Surrogate-model predictions for possibly hypothetical materials.

| crystal | symmetry | case | functional | result |
|---|---|---|---|---|
| rhombohedral Na₄Ta₂IrO₈ | R-3, no. 148 | at 300 kelvin | ML-DFT (r2SCAN) | isotopically pure lattice thermal conductivity 3 W m-1 K-1 |
| rhombohedral Ba₃CoScS₆ | R-3c, no. 167 | at 300 kelvin | ML-r2SCAN+U | isotopically pure lattice thermal conductivity 3 W m-1 K-1 |
| tetragonal BaTlCrTcF₈ | I4/mcm, no. 140 | at 300 kelvin | ML-r2SCAN+U | isotopically pure lattice thermal conductivity 0.9 W m-1 K-1 |
| monoclinic Cd₂SbP₂I | C2/c, no. 15 | - | ML-r2SCAN+rVV10 | isotopically pure average lattice thermal conductivity at 300 K (r2SCAN, BTE) 1.5 W m-1 K-1 |
| monoclinic CuNa₂InSe₄ | C2, no. 5 | temperature: 300 | ML-r2SCAN+rVV10 | isotopically pure average lattice thermal conductivity at 300 K (r2SCAN, BTE) 1.0 W m-1 K-1 |
| tetragonal Ba₅P₂CO₁₀ | I4/mmm, no. 139 | - | ML-DFT (r2SCAN) | isotopically pure average lattice thermal conductivity at 300 K (r2SCAN, BTE) 1.5 W m-1 K-1 |
| LaGdFe2O6 | Pm | at 300 K | ML-DFT (r2SCAN) | isotopically pure lattice thermal conductivity 4 W m-1 K-1 |
| SrMnTeO6 | P312 | at 300 K | ML-r2SCAN+U | isotopically pure lattice thermal conductivity 10 W m-1 K-1 |
| Na3SnBi3W6O26 | P-1 | temperature: 300 | ML-DFT (r2SCAN) | isotopically pure average lattice thermal conductivity at 300 K (r2SCAN, BTE) 1.1 W m-1 K-1 |
| orthorhombic PbHo₂S₄ | Pnma, no. 62 | at 300 kelvin | ML-DFT (r2SCAN) | isotopically pure lattice thermal conductivity 0.8 W m-1 K-1 |
| monoclinic Sr₂NbSbO₇ | C2, no. 5 | at 300 kelvin | ML-DFT (r2SCAN) | isotopically pure lattice thermal conductivity 2.7 W m-1 K-1 |
| rhombohedral MgTi(BO₃)₂ | R-3, no. 148 | temperature: 300 | ML-DFT (r2SCAN) | isotopically pure average lattice thermal conductivity at 300 K (r2SCAN, BTE) 14 W m-1 K-1 |
| Zn2SnGeAs4 | I-4 | - | ML-DFT (r2SCAN) | isotopically pure average lattice thermal conductivity at 300 K (r2SCAN, BTE) 17 W m-1 K-1 |
| monoclinic Er₂Be₂SiO₇ | Cc, no. 9 | at 300 kelvin | ML-DFT (r2SCAN) | isotopically pure lattice thermal conductivity 5 W m-1 K-1 |
| orthorhombic K₂(NO₂)Br | Pbca, no. 61 | at 300 kelvin | ML-r2SCAN+rVV10 | isotopically pure lattice thermal conductivity 0.7 W m-1 K-1 |
| tetragonal Ag₃PSe₂Mg₂ | P-4m2, no. 115 | - | ML-DFT (r2SCAN) | isotopically pure average lattice thermal conductivity at 300 K (r2SCAN, BTE) 0.6 W m-1 K-1 |